ML-r2SCAN+rVV10 with HSE06 band edges predicts that K(110) on SiC(110) (zinc blende structure) has an electron barrier of 0.3 eV.